Predictions of a model fitted to DFT for materials that may not exist (not calculations).

formula & symmetry & method & resistivity at 300 K [μΩ cm] \\
\hline
V2TiSi2 & P4/mbm & ML-r²SCAN & 40.5 \\